Rough figures, taken from calculations and perturbed at random.

Approximate r²SCAN+rVV10 predicts the work of interfacial separation for Fm-3m Rh(111) on I4/mmm Ba2ZrS4(001) (remark: this method failed a lab check: work of separation) to be 1.7 J/m².
Density functional theory with approximate r2SCAN meta-GGA puts the 3D migration energy barrier E_m for migration of the silver interstitial in AsGa (1+ charge state) at 0.22 eV.
For La-doped Al at 400 K, the free energy change per solute atom on segregation from the bulk to grain boundaries at the approximate r2SCAN meta-GGA level of theory is -1.9 eV.
The migration energy barrier E_m parallel to the (0 0 1) plane for migration of the sulfur interstitial in rhombohedral FOY (2- charge state) (remark: In r2SCAN a form with the displaced host atom further from the guest, or the host further rearranged, lies up to 0.2 eV below the lowest compact form), according to approximate r2SCAN meta-GGA, is 0.5 eV.
For the C_O-La_Al complex in alpha-Al2O3 (No. 167), the pairing energy for neutral defects (isolated defects minus complex) at the approximate HSE06 hybrid DFT level of theory is about 0.57 eV.
Approximate r2SCAN meta-GGA partition energy ΔE (in Ge − in Si0.25Ge0.75) for Al substituting for Ge or Si at the interface of Ge grown on Si0.25Ge0.75(001) (1.59 x 10^14 cm^-2) (remark: the alloy is an ordered stand-in): -0.09 eV.
With the approximate r2SCAN meta-GGA functional, the solute-vacancy binding energy (positive = attractive) for ruthenium-vacancy-assisted migration of ruthenium-site palladium in Ru works out to 0.4 eV.
The entry for indium replacing germanium or silicon at the interface of Si0.5Ge0.5 grown on (001)-oriented germanium (1.55 x 10^14 cm^-2) (remark: the alloy is an ordered stand-in) records the approximate r2SCAN meta-GGA substitutional impurity energy in the bulk of the germanium, referenced to the principal interfacial site as -0.02 eV.
According to approximate HSE06 hybrid DFT, the metastable (2-/3-) CTL above the VBM for the B_Ga-O_As complex in AsGa (remark: B_Ga–O_As(-3) has rearranged away from the named sites) equals about 1.30 eV.
If approximate r2SCAN meta-GGA is used for migration of the iron interstitial in rhombohedral FOY (1+ charge state, unpaired electrons: 3), the resulting upper bound on the 3D migration barrier is about 3.40 eV.
For Be_Al, Be_Ga or Be_In at the In0.5Al0.5P/In0.5Ga0.5P(001) interface (1.55 x 10^14 cm^-2), the energy of segregation to the interface from within In0.5Al0.5P at the approximate HSE06 hybrid DFT level of theory is -0.2 eV.
Within approximate r²SCAN+rVV10 with HSE06 band edges, the ΔE_c (Bi2In4S9 relative to RbDyS2) for RbDyS2(0001) covered by Bi2In4S9(101) (remark: 4f levels left out) comes to -1.62 eV.
Within the approximate HSE06 hybrid DFT approximation, the pairing energy for neutral defects (isolated defects minus complex) for the N_S-Nb_W complex in tungstenite (S2W) (No. 194) takes the value about 0.1 eV.
The short answer is that the approximate HSE06 hybrid DFT highest transition-state energy among solute hops for scandium-vacancy-assisted migration of scandium-site hafnium in bixbyite O3Sc2 (2- charge state) is about 3.19 eV.
For a system consisting of P-43m Cu3NbS4(110) on R-3m KLaS2(0001), the approximate r²SCAN+rVV10 with HSE06 band edges ΔE_v (Cu3NbS4 relative to KLaS2) is 0.41 eV.
The approximate HSE06 with spin–orbit coupling prediction for the ΔE_v (Zn0.0625Mg0.9375S relative to Ge) of ZnxMg1−xS (x = 0.0625)/Ge, pseudomorphic on GaAs(110) is about -3.46 eV.
